Estimated by a model fitted to DFT

rhombohedral LaAlO3 (space group R-3c), Re on Al's site next to interstitial H
functional: ML-predicted DFT-HSE06
remark: shallow levels aren't counted
double acceptor level (1-/2-) above Ev: 5.02 eV

BN (space group F-43m), K–vacancy complex (K_i–Va_B)
functional: ML-estimated DFT-HSE06
remark: shallow levels aren't counted
double acceptor level (1-/2-) above Ev: 2.82 eV

alpha-Al2O3, Li–Fe complex (Li_i–Fe_i)
functional: ML-estimated DFT-HSE06
remark: shallow levels aren't counted
double donor level (2+/1+) above Ev: 4.44 eV

alpha-quartz SiO2, Sr–Sn complex (Sr_Si–Sn_Si)
functional: ML-predicted DFT-HSE06
remark: shallow levels aren't counted
double donor level (2+/1+) above Ev: 0.54 eV

wurtzite ZnO, Re–Cl complex (Re_Zn–Cl_O)
functional: surrogate DFT-HSE06
remark: shallow levels aren't counted
transition level (4+/3+) above Ev: 0.68 eV

wurtzite AlN (space group P63mc), O–Cl complex (O_i–Cl_N)
functional: ML-estimated DFT-HSE06
remark: shallow levels aren't counted
transition level (2+/0) above Ev: 1.79 eV

wurtzite GaN (space group P63mc), Ba on Ga's site next to Be on Ga's site
functional: surrogate DFT-HSE06
remark: shallow levels aren't counted
double acceptor level (1-/2-) above Ev: 1.87 eV

C (space group Fd-3m), Li–vacancy complex (Li_i–Va_C)
functional: surrogate DFT-HSE06
remark: shallow levels aren't counted
double acceptor level (1-/2-) above Ev: 4.87 eV

sinoite (Si2N2O), Ti–Mg complex (Ti_Si–Mg_Si)
functional: ML-DFT-HSE06
remark: shallow levels aren't counted
double acceptor level (1-/2-) above Ev: 2.11 eV

cassiterite (SnO2), Sb–C complex (Sb_Sn–C_O)
functional: ML-DFT-HSE06
remark: shallow levels aren't counted
transition level (7+/5+) above Ev: 0.51 eV

monoclinic HfO2 (space group P21/c), Lu on Hf's site next to Mo on Hf's site
functional: ML-estimated DFT-HSE06
remark: shallow levels aren't counted
double acceptor level (1-/2-) above Ev: 4.83 eV

ZnGaInO4 (space group P2/m), W–Lu complex (W_Zn–Lu_Ga), compositionally ordered alloy
functional: estimated DFT-HSE06
remark: shallow levels aren't counted
double donor level (2+/1+) above Ev: 2.7 eV

monoclinic ZrO2, W–La complex (W_Zr–La_Zr)
functional: surrogate DFT-HSE06
remark: shallow levels aren't counted
double donor level (2+/1+) above Ev: 0.44 eV

3C-SiC (space group F-43m), Ti on C's site next to Ti on C's site
functional: ML-predicted DFT-HSE06
remark: shallow levels aren't counted
double donor level (2+/1+) above Ev: 0.79 eV

monoclinic Ga2O3, Mn–K complex (Mn_Ga–K_Ga)
functional: estimated DFT-HSE06
remark: shallow levels aren't counted
donor level (1+/0) above Ev: 1 eV

beta-Si3N4 (space group P63/m), Te on N's site next to Zr on Si's site
functional: ML-predicted DFT-HSE06
remark: shallow levels aren't counted
acceptor ionization energy (0/1-): 4.35 eV

HfZrO4 (space group Pc), Ta on Hf's site next to W on Hf's site, an ordered alloy
functional: estimated DFT-HSE06
remark: shallow levels aren't counted
transition level (3-/4-) above Ev: 5.36 eV

cubic GaSb, Na–Zr complex (Na_i–Zr_Ga)
functional: ML-estimated DFT-HSE06
remark: shallow levels aren't counted
transition level (2+/0) above Ev: 0.62 eV

rutile TiO2 (space group P42/mnm), Ge on Ti's site next to Si on Ti's site
functional: estimated DFT-HSE06
remark: shallow levels aren't counted
donor level (1+/0) above Ev: 0.36 eV

cubic Y2O3 (space group Ia-3), N–Zn complex (N_i–Zn_Y)
functional: ML-DFT-HSE06
remark: shallow levels aren't counted
double donor level (2+/1+) above Ev: 1.18 eV

periclase (MgO), Nb–Cl complex (Nb_Mg–Cl_O)
functional: estimated DFT-HSE06
remark: shallow levels aren't counted
double donor level (2+/1+) above Ev: 4.72 eV

CuAu-type GaInAs2, Mn–Al complex (Mn_Ga–Al_In), compositionally ordered alloy
functional: ML-estimated DFT-HSE06
remark: shallow levels aren't counted
acceptor ionization energy (0/1-): 0.16 eV

2H-WS2 (space group P63/mmc), Be on W's site next to Re on W's site
functional: ML-estimated DFT-HSE06
remark: shallow levels aren't counted
acceptor ionization energy (0/1-): 0.16 eV

zinc-blende GaP, Be–S complex (Be_i–S_P)
functional: surrogate DFT-HSE06
remark: shallow levels aren't counted
transition level (3+/1+) above Ev: 0.56 eV

zircon-type ZrSiO4, N–Nb complex (N_i–Nb_Zr)
functional: estimated DFT-HSE06
remark: shallow levels aren't counted
transition level (4+/3+) above Ev: 0.51 eV

diamond-cubic Ge (space group Fd-3m), complex formed by vanadium in an interstitial position and Ni in an interstitial position
functional: ML-estimated DFT-HSE06
remark: shallow levels aren't counted
double donor level (2+/1+) above Ev: 0.14 eV

HfSiO4 (space group I41/amd), Mg–Mg complex (Mg_Hf–Mg_Hf)
functional: ML-DFT-HSE06
remark: shallow levels aren't counted
acceptor ionization energy (0/1-): 0.99 eV

hexagonal La2O3 (space group P-3m1), O–Ga complex (O_La–Ga_La)
functional: estimated DFT-HSE06
remark: shallow levels aren't counted
triple donor level (3+/2+) above Ev: 0.82 eV

wurtzite BeO (space group P63mc), Sb–B complex (Sb_Be–B_Be)
functional: ML-DFT-HSE06
remark: shallow levels aren't counted
transition level (2-/4-) above Ev: 8.69 eV